A fitted model's guesses for real and hypothetical materials (not simulated directly)

ML-r²SCAN run on GdSc3O6 [P212121] (remark: without LO-TO splitting) finished: highest zone-center phonon frequency = 688 cm-1
ML-r²SCAN+U run on Sm2BeTiO6 [I-4c2] (remark: without LO-TO splitting) finished: highest zone-center phonon frequency = 861 cm-1
ML-HSE06 run on InZn₃P₃ [P6₃/mmc] (remark: without LO-TO splitting) finished: highest zone-center phonon frequency = 353 cm-1
ML-r²SCAN run on K₂Na₂HN [I4₁/a] (remark: without LO-TO splitting) finished: highest zone-center phonon frequency = 875 cm-1
ML-PBEsol+U run on TlRhS₃ [Pnma] (remark: without LO-TO splitting) finished: highest zone-center phonon frequency = 370 cm-1
ML-r²SCAN run on GaSi₄Sn₂GeAs₁₀ [I4̄2m] (remark: without LO-TO splitting) finished: highest zone-center phonon frequency = 404 cm-1
ML-r²SCAN run on Ca₃FeN₃ [R3̄c] (remark: without LO-TO splitting) finished: highest zone-center phonon frequency = 736 cm-1
ML-r²SCAN run on CaTb2CdO5 [Pnma] (remark: without LO-TO splitting) finished: highest zone-center phonon frequency = 605 cm-1
ML-r²SCAN run on Ti₂HfO₆ [R3m] (remark: without LO-TO splitting) finished: highest zone-center phonon frequency = 810 cm-1
ML-HSE06 run on LuZrTaO₆ [Pc] (remark: without LO-TO splitting) finished: highest zone-center phonon frequency = 834 cm-1
ML-r²SCAN run on Cu₂GeBi₂O₇ [P312] (remark: without LO-TO splitting) finished: highest zone-center phonon frequency = 716 cm-1
ML-r²SCAN+rVV10 run on HfSnO₄ [P2₁2₁2] (remark: without LO-TO splitting) finished: highest zone-center phonon frequency = 771 cm-1
ML-r²SCAN run on Ca₂TaN₃ [C2/c] (remark: without LO-TO splitting) finished: highest zone-center phonon frequency = 884 cm-1
ML-r²SCAN+rVV10 run on YZn₆Te₆AuS₂ [I4₁22] (remark: without LO-TO splitting) finished: highest zone-center phonon frequency = 312 cm-1
ML-r²SCAN run on Sr2Ca(BO3)2 [P1] (remark: without LO-TO splitting) finished: highest zone-center phonon frequency = 1293 cm-1
ML-r²SCAN+U+rVV10 run on Sr₄Sn₃O₈Cl₂ [I4/mmm] (remark: without LO-TO splitting) finished: highest zone-center phonon frequency = 688 cm-1
ML-HSE06 run on MnGeO₂ [R3] (remark: without LO-TO splitting) finished: highest zone-center phonon frequency = 652 cm-1
ML-r²SCAN+rVV10 run on Cd2GeSiAs4 [I-4] (remark: without LO-TO splitting) finished: highest zone-center phonon frequency = 381 cm-1
ML-r²SCAN+rVV10 run on La₃Sc₃Sb₅Te [P3m1] (remark: without LO-TO splitting) finished: highest zone-center phonon frequency = 214 cm-1
ML-r²SCAN run on LaMgAsO [P4/nmm] (remark: without LO-TO splitting) finished: highest zone-center phonon frequency = 452 cm-1
ML-r²SCAN+U run on Sr₂V₃O₉ [P2₁/c] (remark: without LO-TO splitting) finished: highest zone-center phonon frequency = 976 cm-1
ML-r²SCAN run on Ag₃Mg₂SbO₆ [C2/m] (remark: without LO-TO splitting) finished: highest zone-center phonon frequency = 669 cm-1
ML-r²SCAN+U run on Pb3Mn3(GeO6)(NO4)2 [P321] (remark: without LO-TO splitting) finished: highest zone-center phonon frequency = 1381 cm-1
ML-r²SCAN run on SrYbGe₄N₇ [P6₃mc] (remark: without LO-TO splitting) finished: highest zone-center phonon frequency = 907 cm-1
ML-r²SCAN run on Lu₃Cu₇Sb₂O₂₀ [P3̄m1] (remark: without LO-TO splitting) finished: highest zone-center phonon frequency = 723 cm-1
ML-r²SCAN run on InFeBi6O12 [R-3] (remark: without LO-TO splitting) finished: highest zone-center phonon frequency = 620 cm-1
ML-r²SCAN+rVV10 run on C8H14INO2Si [P21] (remark: without LO-TO splitting) finished: highest zone-center phonon frequency = 3290 cm-1
ML-r²SCAN run on PrScSiO5 [C2/c] (remark: without LO-TO splitting) finished: highest zone-center phonon frequency = 948 cm-1
ML-r²SCAN+U run on CaFe₂(P₂O₇)₂ [P1̄] (remark: without LO-TO splitting) finished: highest zone-center phonon frequency = 1245 cm-1
ML-r²SCAN+rVV10 run on C₁₁H₁₂ClN [P2₁] (remark: without LO-TO splitting) finished: highest zone-center phonon frequency = 3247 cm-1
ML-HSEsol run on Ac₂BeO₄ [P2₁/c] (remark: without LO-TO splitting) finished: highest zone-center phonon frequency = 824 cm-1
ML-r²SCANh run on BeGeO₃ [Aem2] (remark: without LO-TO splitting) finished: highest zone-center phonon frequency = 1039 cm-1